- Ba6Gd2W3O18 (space group R-3): ML-r2SCAN estimated least direct gap slope with log volume 0.42 eV
- Li4Ni3Ti5O16 (space group I-42m): ML-r²SCAN+U estimated least direct gap slope with log volume 0.19 eV